Estimates, from a fitted model

Columns: ML-estimated elastic stiffness constant C44 [gigapascals]; ML-estimated volume per atom [Å³]
KCl0.72Br0.28 = 6.2, 32.4
Ti0.59Cr2.41 = 90, 12.98
cubic ZrS12 (No. 225) = 6.4, 25.4
TlCuF3 = 24, 14.55
K2CeF6 = 15, 16.09
Li4RhH6 = 35, 8.56
Au0.0023B0.9977 = 220, 7.58
Mg0.33Fe0.67O = 75, 9.88
Na3AlBr3Cl3 = 9, 26.3
K2S0.5Se0.5Br6 = 8, 31.6
NaCdF3 = 18, 13.73
LiBrO3 = 18, 13.27
Y0.69La0.31 = 18, 34.2
SnP2 = 37, 20.5
Ca0.71Y0.24F2.29 = 37, 13.05
KCd2Au2F11 = 15, 15.63
Nb0.2Ga0.8 = 59, 16.72
HoNi2B2O = 80, 10.71
In4O3 = 32, 17.72
CaBa2Fe2O6 = 52, 14.93
Ni0.06Pd0.94 = 80, 14.62
Hf0.85Zr0.15Pd0.94 = 50, 18.22
Ga0.1Ir0.9 = 210, 14.12
Fe2.01Ni1.99 = 110, 11.43